# ML estimates for materials that may not exist

We ran ML-HSE06 on InTlS₂ (R-3m) and found that its n is 2.9.